crystal & symmetry & method & elastic shear modulus [GPa] \\
\hline
LiNb2B6 & P6/mmm & ML-r²SCAN+rVV10 & 227 \\
HfPt6Ta & P63/m, hexagonal & ML-r²SCAN & 98 \\
Sr5Ca3Sn10Pd4 & I-42d, tetragonal & ML-r²SCAN & 25.5 \\
RaBa4Nb2O9 & I4mm, tetragonal & ML-r²SCAN & 47.3 \\